Surrogate-model predictions

Q: What does ML-estimated r²SCAN+rVV10 give for cubic GaSb(100) grown on cubic RbCaF3(110)?
A: The work of separation is 0.5 J/m².

Task: estimate the ML-estimated r²SCAN+rVV10 result for hexagonal HfB2(10-11) grown on B2 TbMg(110).
Answer: work of separation 2.7 J/m²

Task: estimate the ML-estimated r²SCAN+rVV10 result for monoclinic Co2Al9(001) grown on cubic LaMg2(100).
Answer: work of separation 2.3 J/m²

Q: What does ML-estimated r²SCAN+rVV10 give for Li(110) in contact with Li3PO4(110) (lithiophosphate type) (remark: this method failed a lab check: a work of adhesion's change between two substrates)?
A: The work of separation is 0.7 J/m².

Task: estimate the ML-estimated r²SCAN+rVV10 result for tetragonal Ti5Te4(100) grown on hexagonal Be(0001).
Answer: work of separation 0.6 J/m²

Q: What does ML-estimated r²SCAN+rVV10 give for cubic BaSnO3(110) grown on cubic TiPtGe(100)?
A: The work of separation is 2.5 J/m².

Task: estimate the ML-estimated r²SCAN+rVV10 result for Fd-3m LuIr2(100) on P42/n Zr3Si(100).
Answer: work of separation 4.5 J/m²

Q: What does ML-estimated r²SCAN+rVV10 give for rhombohedral KNdTe2(0001) grown on rhombohedral Al4C3(0001)?
A: The work of separation is 0.3 J/m².

Task: estimate the ML-estimated r²SCAN+rVV10 result for cubic TiW(110) [bcc (110)] grown on monoclinic CuAl(11-2).
Answer: work of separation 3.9 J/m²

Q: What does ML-estimated r²SCAN+rVV10 give for fcc Ac(100) grown on antiperovskite Ti3AlC(100)?
A: The work of separation is 2.2 J/m².

Q: What does ML-estimated r²SCAN+rVV10 give for Fm-3m Co2FeAl(111) on Fm-3m HfO2(110) (remark: this method failed a lab check: work of separation)?
A: The work of separation is 2.1 J/m².

Q: What does ML-estimated r²SCAN+rVV10 give for bcc Cr(100) grown on cubic Cs2PtCl6(111) (remark: this method failed a lab check: work of separation)?
A: The work of separation is 1.1 J/m².